Estimates for ideal, clean interfaces

crystal & functional & remark & result \\
\hline
NbSe$_2$(0001) (P6$_3$/mmc)/LaYO$_3$(001) (Pnma) interface & ML-predicted r2SCAN+rVV10 & this method failed a lab check: work of separation & ideal work of separation (W$_{sep}$) 0.75 J/m^2 \\
NdHg(111) (Pm-3m)/HfMo$_2$(111) (Fd-3m) interface & ML-predicted r2SCAN+rVV10 & - & ideal work of separation (W$_{sep}$) 3.78 J/m^2 \\
P63/mmc Sr(10-11) on P-6m2 ZrTe(10-10) & ML-predicted r2SCAN+rVV10 & - & ideal work of separation (W$_{sep}$) 1.32 J/m^2 \\
YNi$_2$(111) (Fd-3m)/Li$_2$CeP$_2$(0001) (P-3m1) interface & ML-predicted r2SCAN+rVV10 & this method failed a lab check: work of separation & ideal work of separation (W$_{sep}$) 1.86 J/m^2 \\
TaO$_2$(100) (P4$_2$/mnm)/CaH$_2$(100) (Pnma) interface & ML-predicted r2SCAN+rVV10 & this method failed a lab check: work of separation & ideal work of separation (W$_{sep}$) 1.51 J/m^2 \\
Pm-3m Ti3InN(111) on Pm-3m LaB6(111) & ML-predicted r2SCAN+rVV10 & - & ideal work of separation (W$_{sep}$) 3.52 J/m^2 \\
PtSe$_2$(0001) (P-3m1)/RbLaSe$_2$(11-20) (R-3m) interface & ML-predicted r2SCAN+rVV10 & this method failed a lab check: work of separation & ideal work of separation (W$_{sep}$) 0.42 J/m^2 \\
Ti$_5$Se$_4$(100) (I4/m)/Ba$_2$ZnO$_3$(001) (C2/c) interface & ML-predicted r2SCAN+rVV10 & this method failed a lab check: work of separation & ideal work of separation (W$_{sep}$) 0.73 J/m^2 \\
Ta(110) in contact with MgB$_2$(10−11) & ML-predicted r2SCAN+rVV10 & this method has passed no lab check, and failed one on pairs that react & separation work 4.11 J/m^2 \\
I4/mmm TiGa3(001) on Im-3m Ta(100) & ML-predicted r2SCAN+rVV10 & - & ideal work of separation (W$_{sep}$) 3.71 J/m^2 \\
Pd$_3$Te$_2$(021) (Cmcm)/AuSn(0001) (P6$_3$/mmc) interface & ML-predicted r2SCAN+rVV10 & - & ideal work of separation (W$_{sep}$) 1.83 J/m^2 \\
BN(0001) (P6$_3$/mmc)/TlAgTe(001) (Pnma) interface & ML-predicted r2SCAN+rVV10 & - & ideal work of separation (W$_{sep}$) 0.26 J/m^2 \\